Estimates from a network trained on simulations for real and hypothetical materials (not simulated directly).

Task: estimate the ML-r²SCAN+U result for VP2O7 (Pbca, no. 61) (300 K).
Answer: frequency below which heat is carried (50%) 67.4 cm-1

Q: What does ML-r²SCAN give for IrPTe (Pca21) (at 300 K)?
A: The tunnelling percent of conductivity is 0.0.

Task: estimate the ML-r²SCAN result for Ga7Mn5Sr (Imm2, no. 44).
Answer: permittivity at 633 nm (ε1) -0.9

Task: estimate the ML-r²SCAN result for Ag4NbY2Ge3 (P-4m2, no. 115).
Answer: states at Fermi level 0.382 per eV per atom

Task: estimate the ML-r²SCAN result for NbAcRa2O6 (C2/m, no. 12).
Answer: hole density of states mass 6.2 m_e

Q: What does ML-r²SCAN+rVV10 give for SrCu2SiTe4 (I-42m, no. 121) (300 K)?
A: The median speed (heat carriers) is 1.56 km/s.

Q: What does ML-r²SCAN give for Be2BaGe2O7 (Pmn21, no. 31)?
A: The r2SCAN gap without the coupling is 5.04 eV.

Q: What does ML-r²SCAN give for HfMnMgS4 (Imma, no. 74)?
A: The cohesive energy with spin-orbit coupling is 4.77 eV/atom.

Task: estimate the ML-r²SCAN+rVV10 result for a film of monoclinic MoO2 (100) on C15 YNi2 (100).
Answer: contact potential 0.91 eV

Q: What does ML-r²SCAN+rVV10 give for amorphous La70B30 oxide (remark: a learned potential made the glass)?
A: The mean coordination of the cations is 5.96.

Task: estimate the ML-r²SCAN result for Th2SnTePd6Au2 (R3m, no. 160).
Answer: states at Fermi level with spin-orbit coupling 0.360 per eV per atom

Q: What does ML-r²SCAN give for the (010) Zn2Pt3Ba surface (Cmmm, no. 65)?
A: The tensile surface stress averaged over directions is 1.50 N/m.

Task: estimate the ML-r²SCAN+SOC result for Sc2Mn2S5 (P2/c, no. 13).
Answer: valence spin splitting coefficient α 0.0000 eV Å

Task: estimate the ML-r²SCAN result for Cu2RhSe2S (C2/m).
Answer: width of hyperbolic range 0.000 eV

Task: estimate the ML-r²SCAN result for PbSi2S6 (C2/c, no. 15).
Answer: elastic constant (C11) 51 GPa

Task: estimate the ML-r²SCAN+rVV10 result for Pt3P2S8 (P-3m1, no. 164).
Answer: predicted least direct gap 1.99 eV